Neural-network predictions for possibly hypothetical materials (not simulated directly)

ML-r²SCAN+rVV10 gives the (100) ordered Ga0.75Al0.25Sb surface (P-43m) (from the bulk band edges) an ionization potential of 4.6 eV.
ML-r2SCAN gives the (20-1) surface of NaYMgMoO6 (Pc) (from the bulk band edges) an ionization potential of 6.5 eV.
ML-HSE06 predicts that the (010) NaCdGeAs2 surface (P-1) (from the bulk band edges) has an ionization potential of 4.3 eV.
ML-r2SCAN gives the (01-3) TiAs2O7 surface (P-1) (from the bulk band edges) an ionization potential of 9.4 eV.
ML-HSE06 gives the (100) CaHfS3 surface (Pnma) (from the bulk band edges) an ionization potential of 6.7 eV.
ML-r2SCAN gives the (102) CsKCuPO4 surface (P2_12_12_1) (from the bulk band edges) an ionization potential of 3.7 eV.
ML-HSE06 gives the (010) Al2GeO4F2 surface (Pnma) (from the bulk band edges) an ionization potential of 11.0 eV.
ML-HSE06 predicts that the (001) surface of ErOCl (P4/nmm) (from the bulk band edges) (remark: 4f levels left out) has an ionization potential of 8.4 eV.
ML-HSE06 gives the (001) surface of Hf5Te2W3Se10O15 (Pm) (from the bulk band edges) an ionization potential of 6.0 eV.
ML-r²SCAN+rVV10 predicts that the (101) Bi2PdF12 surface (P-1) (from the bulk band edges) has an ionization potential of 9.6 eV.
ML-HSE06 gives the (110) CaZn4Se5 surface (P2_13) (from the bulk band edges) an ionization potential of 6.1 eV.
ML-HSE06 gives the (041) Ra4MnTiO8 surface (Cmmm) (from the bulk band edges) an ionization potential of 4.1 eV.